ML-r2SCAN predicts that LaY2AlC (space group P4/mmm) has an interband ε2 (1.5 eV) of 17.8.

ML-r2SCAN gives CuInVY (space group P4/nmm) an interband ε2 (1.5 eV) of 22.9.

ML-r2SCAN gives InGa2NiSb2Pd (space group I-42m) an interband ε2 (1.5 eV) of 26.9.

ML-r2SCAN gives Mo2SnAsN4 (space group Pmc2_1) an interband ε2 (1.5 eV) of 6.4.

ML-r2SCAN predicts that GaMgFeZn (space group I-4m2) has an interband ε2 (1.5 eV) of 28.6.

ML-r2SCAN+rVV10 gives RuBaSr (space group C2/m) an interband ε2 (1.5 eV) of 13.6.

ML-r2SCAN gives CuNiSe2 (space group Pmn21) an interband ε2 (1.5 eV) of 20.9.

ML-r2SCAN predicts that VCuCoRh (space group Pmmm) has an interband ε2 (1.5 eV) of 59.4.